A fitted model's guesses for known or invented materials (not simulated directly)

ML-HSE06 gives a neutral vacant O site (Va_O) in LaAgO2 in No. 166 (μ_O at the O-rich limit) a formation energy E_f of 4.28 eV. ML-r2SCAN+U predicts that a neutral vacant O site (Va_O) in Pd2B2O5 in No. 51 (μ_O at the O-rich limit) has a formation energy E_f of 4.11 eV. ML-r²SCAN predicts that a dilute Ta dopant in bcc molybdenum has an E_sol relative to the pure solute element of -0.67 eV. an ML model of a dielectric-dependent hybrid + spin-orbit coupling predicts that the NaTa0.5Sb0.5O3–Ba0.5Sr0.5TiO3 heterointerface, strained to KNb0.75Sb0.25O3 (001) (remark: this method failed a lab check) has a valence band discontinuity ΔE_v (positive if higher in NaTa0.5Sb0.5O3) of -0.76 eV. ML-r2SCAN+rVV10 with HSE06 band edges predicts that face-centered cubic Au(111) on top of orthorhombic Sr3P4(010) (remark: this method failed a lab check) has a Schottky barrier Φ_n of 0.74 eV. ML-r²SCAN predicts that Ag4WC4 in I4/m has a ΔH_f of 0.26 eV/atom. ML-HSE06 gives a La dopant on a Ba site (La_Ba) in BaScAgSe3 in No. 63 (remark: further charges may be stable) a (+1/0) donor level above the valence band of 1.63 eV. ML-r²SCAN predicts that Mn5Co3HgSe9 in No. 8 has a G-modulus of 13.8 GPa. ML-r²SCAN predicts that La2Zn2Al3 in No. 12 has a ΔH_f of -0.42 eV/atom. ML-r2SCAN+U predicts that Ca2Co3O8 in P63mc has a G-modulus of 50 GPa. ML-r²SCAN gives YRhAuSi in No. 63 a bulk modulus B of 139 GPa. ML-r2SCANh predicts that ordered YAgSe0.5S1.5 in No. 4 has a high-frequency dielectric constant of 6.66. ML-r2SCAN+rVV10 gives amorphous Si18S73Te9 (remark: a learned potential made the glass) a density of 2.38 g/cm^3. an ML model of the study of a defect (r2SCAN, against HSE06's band edges) gives Br at an interstitial site (Br_i) in Sr9Sn3O2 in No. 164 (remark: further charges may be stable) an E_f(defect) at E_F = (E_V + E_C)/2 for the most favorable chemical potentials of 1.22 eV. ML-r2SCAN+rVV10 predicts that Ca2Zr3S8 in No. 12 has a CBM effective mass of 0.84 m_e. ML-r2SCAN+rVV10 gives the (101) surface of C13H11Cl2N3O3 in P21 (from the bulk band edges) an IP of 5.88 eV. ML-HSE06 gives a (100) slab of calcium trisulfide in No. 113 (from the bulk band edges) an IP of 6.37 eV. ML-r2SCAN+rVV10 gives a (201) slab of MnAlPa2O8 in No. 12 an IP of 6.34 eV. ML-r2SCAN+rVV10 with HSE06 band edges predicts that the Si3N4(10−10) (β-silicon nitride type)–Sc(0001) interface has a Schottky barrier Φ_n of 2.81 eV. ML-r2SCAN+rVV10 predicts that a (021) slab of NaTaSiO5 in No. 15 has a specific surface energy of 1.39 J/m2. ML-r²SCAN gives Te in Al at 900 K a grain-boundary segregation free energy ΔG_seg of -1.07 eV. ML-r2SCAN+D4 predicts that the (10-14) surface of Bi4TeSe2 in R-3m has a specific surface energy of 0.42 J/m2. ML-r2SCAN with HSE06 band edges gives a RhGa contact on InAlAs2(001) (remark: this method failed a lab check) a Schottky barrier Φ_n of 0.61 eV. ML-r²SCAN gives Fe3Pt2IrSi2 in P42/mcm an estimated energy gap of 0.00 eV.